* Sr<sub>3</sub>CaSe<sub>4</sub>F<sub>24</sub> in R-3m: ML-r²SCAN m<sub>e</sub>* 3.9 m_e
* rhombohedral erbium oxide fluoride: ML-r²SCAN m<sub>e</sub>* 1.45 m_e
* BeP<sub>7</sub> in P2<sub>1</sub>/c: ML-r²SCAN m<sub>e</sub>* 0.68 m_e
* cubic double perovskite Ba<sub>2</sub>LuBiO<sub>6</sub>: ML-r2SCAN+rVV10 m<sub>e</sub>* 0.44 m_e
* AlRhS<sub>3</sub> in R3c: ML-r2SCAN+rVV10 m<sub>e</sub>* 0.95 m_e
* Ca<sub>3</sub>Hf<sub>2</sub>O<sub>7</sub> in I4/mmm: ML-r²SCAN m<sub>e</sub>* 0.61 m_e
* KCrV<sub>2</sub>O<sub>5</sub>S<sub>2</sub> in C2: ML-r²SCAN m<sub>e</sub>* 3.7 m_e
* MgZnS2 in I41/amd: ML-r²SCAN m<sub>e</sub>* 0.29 m_e
* Tl<sub>2</sub>SbPuS<sub>4</sub> in P2/m: ML-r2SCAN+rVV10 m<sub>e</sub>* 0.63 m_e
* Li<sub>3</sub>Mg<sub>2</sub>RuO<sub>6</sub> in C2/m: ML-r²SCAN m<sub>e</sub>* 5.2 m_e
* Li<sub>3</sub>Sc<sub>3</sub>ZrO<sub>8</sub> in R-3m: ML-r²SCAN m<sub>e</sub>* 0.97 m_e
* GaAsSeS<sub>3</sub> in P1: ML-r²SCAN m<sub>e</sub>* 0.81 m_e
* RbSm3F10 in Fm-3m: ML-r²SCAN m<sub>e</sub>* 0.98 m_e
* caesium calcium hydride in Pm-3m: ML-r²SCAN m<sub>e</sub>* 0.50 m_e
* Al<sub>3</sub>Si<sub>6</sub>O<sub>6</sub>N<sub>8</sub> in P-3: ML-r²SCAN m<sub>e</sub>* 3.6 m_e
* AlSnAsO<sub>4</sub> in Pbam: ML-r2SCAN+rVV10 m<sub>e</sub>* 0.64 m_e